{"compound": "(031)-oriented Bi11 In1 Pd6 surface", "space_group": "Pmm2, #25", "method": "ML-RPBE", "RPBE-calculated adsorption energy E_ads for COOH [eV]": 0.07}
{"compound": "CaOs", "space_group": "Pnma", "system": "(001) surface", "method": "ML-RPBE", "DFT (RPBE) adsorption energy for N* [eV]": -0.50}
{"compound": "(0001)-oriented Si3 V2 Y3 surface", "space_group": "P6_3/mcm, #193", "method": "ML-RPBE", "RPBE-calculated adsorption energy E_ads for CH3 [eV]": -0.19}
{"compound": "(001)-oriented Al1 P3 Sr3 surface", "space_group": "Cmce, #64", "method": "an ML model of the study of adsorption in HSE06+D4 (starting from r2SCAN+rVV10's structures)", "ΔE_H* (HSE06+D4) [eV]": 0.73}
{"compound": "NbCu3", "space_group": "R3m", "system": "(10-14) surface", "method": "ML-r²SCAN", "ΔE_NH3* (r2SCAN) [eV]": -1.25}
{"compound": "Pt3Cu2", "space_group": "R-3m", "system": "(0001) surface", "method": "an ML model of the study of adsorption in HSE06+D4 (starting from r2SCAN's structures)", "ΔE_H* (HSE06+D4) [eV]": -0.49}
{"compound": "(10-12)-oriented Cu1 Sn3 Ti5 surface", "space_group": "P6_3/mcm, #193", "method": "an ML model of the study of adsorption in HSE06 (starting from r2SCAN's structures)", "HSE06 adsorption energy of O [eV]": -2.97}
{"compound": "(101)-oriented Ir1 Pt1 Rh2 surface", "space_group": "I4/mmm, #139", "method": "ML-RPBE", "DFT (RPBE) adsorption energy for H* [eV]": -0.43}
{"compound": "(0001)-oriented Ge2 In1 Se3 surface", "space_group": "P-3m1, #164", "method": "ML-r²SCAN", "ΔE_OH* (r2SCAN) [eV]": 0.75}
{"compound": "(100)-oriented Mn1 Se5 Th1 surface", "space_group": "P2_1/m, #11", "method": "an ML model of the study of adsorption in HSE06+D4 (starting from r2SCAN's structures)", "E_ads of CO (HSE06+D4) [eV]": -0.31}
{"compound": "(101)-oriented Mn8 Mo2 O4 Si1 Zr2 surface", "space_group": "Pnma, #62", "method": "an ML model of the study of adsorption in HSE06 (starting from r2SCAN's structures)", "HSE06 adsorption energy of H [eV]": -1.01}
{"compound": "(110)-oriented Ba6 In2 Zn1 surface", "space_group": "P4_2/mnm, #136", "method": "an ML model of the study of adsorption in HSE06+D4 (starting from r2SCAN's structures)", "E_ads of COOH (HSE06+D4) [eV]": -2.17}
{"compound": "(101)-oriented As2 Fe1 Pt1 surface", "space_group": "Pmn2_1, #31", "method": "ML-RPBE", "DFT (RPBE) adsorption energy for H* [eV]": -0.08}
{"compound": "ZrTe2O8", "space_group": "P2/c", "system": "(211) surface", "method": "an ML model of the study of adsorption in HSE06 (starting from r2SCAN's structures)", "CO adsorption energy (HSE06) [eV]": -0.99}
{"compound": "(100)-oriented C3 Cr2 Yb2 surface", "space_group": "C2/m, #12", "method": "an ML model of the study of adsorption in HSE06 (starting from r2SCAN's structures)", "HSE06 adsorption energy of S [eV]": -2.79}
{"compound": "Ca2Al3Si", "space_group": "R-3m", "system": "(0001) surface", "method": "ML-RPBE", "DFT (RPBE) adsorption energy for N* [eV]": -0.93}
{"compound": "(10-12)-oriented Cu1 Si1 U1 surface", "space_group": "P6_3/mmc, #194", "method": "an ML model of the study of adsorption in HSE06+D4 (starting from r2SCAN's structures)", "ΔE_F* (HSE06+D4) [eV]": -2.48}
{"compound": "hafnium indium carbide (Hf2InC)", "space_group": "P6_3/mmc, #194", "system": "(11-20) surface plane", "method": "ML-RPBE", "DFT (RPBE) adsorption energy for H* [eV]": -0.91}
{"compound": "(0001)-oriented Ca1 In1 Zn5 surface", "space_group": "R-3m, #166", "method": "an ML model of the study of adsorption in HSE06 (starting from r2SCAN's structures)", "HCOO adsorption energy (HSE06) [eV]": -2.14}
{"compound": "(101)-oriented Co1 Hf7 Te10 surface", "space_group": "Pmmm, #47", "method": "ML-RPBE", "DFT (RPBE) adsorption energy for C* [eV]": 2.32}
{"compound": "(001)-oriented Pd4 Sb1 Sn1 surface", "space_group": "P2_1/m, #11", "method": "an ML model of the study of adsorption in HSE06+D4 (starting from r2SCAN's structures)", "E_ads of OH (HSE06+D4) [eV]": 0.56}
{"compound": "(010)-oriented Ir4 V1 Zn3 surface", "space_group": "C2/m, #12", "method": "ML-RPBE", "DFT (RPBE) adsorption energy for O* [eV]": 0.06}
{"compound": "InPd3", "space_group": "Fm-3m", "system": "(100) surface", "method": "ML-BEEF-vdW, on RPBE's structures", "ΔE_ads of H* (DFT, BEEF-vdW) [eV]": -0.25}
{"compound": "(001)-oriented Li1 Sn1 Sr2 surface", "space_group": "Amm2, #38", "method": "ML-r²SCAN", "ΔE_CH3* (r2SCAN) [eV]": 0.08}
{"compound": "(0001)-oriented S3 Sc2 Zr1 surface", "space_group": "P6_3/mmc, #194", "method": "an ML model of the study of adsorption in HSE06 (starting from r2SCAN's structures)", "HSE06 adsorption energy of H [eV]": -1.19}
{"compound": "(130)-oriented O1 Sb1 Ta3 surface", "space_group": "Cmcm, #63", "method": "an ML model of the study of adsorption in HSE06+D4 (starting from r2SCAN's structures)", "E_ads of CO (HSE06+D4) [eV]": -2.15}
{"compound": "Mg14GaSn", "space_group": "Amm2", "system": "(110) surface", "method": "ML-RPBE", "DFT (RPBE) adsorption energy for H* [eV]": -0.09}
{"compound": "Nb2Pt9Al", "space_group": "P4/mmm", "system": "(103) surface", "method": "ML-r²SCAN", "energy of hydrogen adsorption with the regularized-restored SCAN (r²SCAN) functional [eV]": -0.67}
{"compound": "(100)-oriented ordered GeTe0.5S1.5 surface", "space_group": "Cmm2, #35", "method": "ML-RPBE", "DFT (RPBE) adsorption energy for S* [eV]": 0.57}
{"compound": "(10-12)-oriented W12C12H surface", "space_group": "P-6m2, #187", "method": "an ML model of the study of adsorption in HSE06+D4 (starting from r2SCAN's structures)", "ΔE_H* (HSE06+D4) [eV]": -1.25}
{"compound": "(110)-oriented Au10 Ba3 La3 Pd2 Si4 surface", "space_group": "C2/m, #12", "method": "ML-RPBE", "DFT (RPBE) adsorption energy for H* [eV]": -0.24}
{"compound": "(0001)-oriented Cu3 V1 surface", "space_group": "P6_3/mmc, #194", "method": "ML-r²SCAN", "energy of oxygen adsorption with the regularized-restored SCAN (r²SCAN) functional [eV]": -1.41}